As a reference point, K5GeO4 has an ML-estimated volume per atom of 19.35 Å³.
As a reference point, B₃Pb₂₀ has an ML-estimated volume per atom of 28.3 Å³.
As a reference point, Be₂Cl₆O₇ has an ML-estimated volume per atom of 18.45 Å³.
As a reference point, Mg₃GeO₄F₂ has an ML-estimated volume per atom of 11.04 Å³.